Within ML-DFT (r2SCAN), Ca4Nb2O9 (space group P63/m) is found to have an elastic tensor component C13 of 66 GPa.